| compound | symmetry | theory | electronic permittivity |
|---|---|---|---|
| CsAgCu2Cl4 | #23 | ML-HSEsol | 2.96 |
| SnSi | F-43m | ML-r2SCAN meta-GGA | 14.4 |
| KSn5P3O14 | #157 | ML-r2SCAN meta-GGA | 3.39 |
| ordered ZnGa1.25Al0.75O4 | #166 | ML-HSE06 hybrid DFT | 3.44 |
| C4H4N8O2 | #14 | ML-HSE06 hybrid DFT | 2.83 |
| RbNaSe3 | #36 | ML-r2SCAN and r2SCAN+rVV10 | 5.53 |
| Ni3MnO4 | #65 | ML-HSE06 hybrid DFT | 5.09 |
| BaIn2GeSe6 | #1 | ML-r2SCAN meta-GGA | 6.48 |
| Ti(CO3)2 | #194 | ML-HSE06 hybrid DFT | 3.49 |
| (NH4)2SnCl6 | #225 | ML-r2SCAN+rVV10 and PBEsol+U | 3.14 |
| SrNiO3 | #186 | ML-HSE06 hybrid DFT | 5.23 |
| NaCa2TcN4 | Pmn21 | ML-HSE06 hybrid DFT | 4.46 |
| NiF2 | #205 | ML-HSE06 hybrid DFT | 2.59 |
| BaMnS2 | #62 | ML-r2SCAN+rVV10 and HSE06 | 5.02 |
| LaTa3W2MoS12 | #143 | ML-HSE06 hybrid DFT | 10.1 |
| SrZn2(BO3)2 | #19 | ML-HSE06 hybrid DFT | 2.81 |